Machine-learning estimates, not calculations

Task: estimate the ML-predicted HSE06 result for a Li_i interstitial next to interstitial nitrogen in 2H-AlN (remark: shallow levels aren't counted).
Answer: 0/-2 level, VBM-referenced 4.38 eV

Q: What does ML-estimated HSE06 give for substitutional Al on the Zr site as a nearest neighbour of Co at an interstitial site in monoclinic ZrO2 in P21/c (remark: shallow levels aren't counted)?
A: The thermodynamic charge transition level (0/-1) from the valence band is 4.14 eV.

Task: estimate the surrogate HSE06 result for a nearest-neighbor pair of a V_O vacancy and Nb in place of one Zn atom in zincite (ZnO) (remark: shallow levels aren't counted).
Answer: thermodynamic +5/+3 level above the valence band 0.45 eV

Task: estimate the surrogate HSE06 result for O on C's site next to S on Si's site in 4H-SiC (remark: shallow levels aren't counted).
Answer: +1/0 level, VBM-referenced 2.38 eV

Q: What does estimated HSE06 give for an extra Mn atom between lattice sites paired with one H atom in an interstitial position at nearest-neighbour distance in HfO2 in Pca21 (remark: shallow levels aren't counted)?
A: The ε(+5/+4) − E_V is 1.32 eV.

Q: What does estimated HSE06 give for Mn at an interstitial site and Ca on the Cd sublattice on neighbouring sites in zinc-blende CdTe (remark: shallow levels aren't counted)?
A: The (+1/0) level measured from the valence band maximum is 1.34 eV.

Q: What does ML-estimated HSE06 give for the Cl_P-Cu_i complex in zinc-blende InP in F-43m (remark: shallow levels aren't counted)?
A: The ε(+3/+1) − E_V is 0.69 eV.

Q: What does surrogate HSE06 give for Mn on Mg's site next to a vacancy of O in rock-salt MgO (remark: shallow levels aren't counted)?
A: The 0/-1 charge-state transition energy above the VBM is 5.48 eV.

Task: estimate the ML-HSE06 result for Zr on In's site next to interstitial In in cubic In2O3 (remark: shallow levels aren't counted).
Answer: +4/+2 thermodynamic level (from VBM) 2.08 eV

Q: What does surrogate HSE06 give for a nearest-neighbor pair of a Sb_Si substitution and sodium on the silicon site in zircon, ZrSiO4 (remark: shallow levels aren't counted)?
A: The position of the +2/+1 level above the VBM is 0.88 eV.

Task: estimate the ML-predicted HSE06 result for a complex of Ni at an interstitial site and Mn at a site normally held by C at nearest-neighbour separation in C in Fd-3m (remark: shallow levels aren't counted).
Answer: +2/+1 ionization level above the VBM 0.92 eV

Task: estimate the surrogate HSE06 result for Si on Al's site next to Sr on Al's site in theta-Al2O3 in C2/m (remark: shallow levels aren't counted).
Answer: thermodynamic 0/-2 level above the valence band 6.48 eV